Surrogate-model predictions

Task: estimate the ML-predicted HSE06 result for a complex of a Nb atom occupying a Hf site and W substituting for Hf in monoclinic HfO2.
Answer: binding energy for Nb_Hf(+1) + W_Hf(+2) → Nb_Hf–W_Hf(+3) -0.23 eV

Task: estimate the estimated HSE06 result for W on the Ga sublattice and substitutional La on the Ga site side by side in wurtzite GaN (P63mc).
Answer: equilibrium binding energy at the conduction band's bottom 0.3 eV

Task: estimate the ML-predicted HSE06 result for the Fe_Al-Cr_i pair in corundum (Al2O3).
Answer: reaction energy gain for Fe_Al(-1) + Cr_i(0) → Fe_Al–Cr_i(-1) 1.08 eV

Q: What does estimated HSE06 give for a missing Si atom beside W substituting for C in 4H-SiC (P63mc)?
A: The binding energy evaluated at mid-gap is 5.23 eV.

Q: What does ML-HSE06 give for the Cl_O-Na_i complex in monoclinic ZrO2 (remark: shallow levels aren't counted)?
A: The transition level above valence band (+4/+2) is 0.41 eV.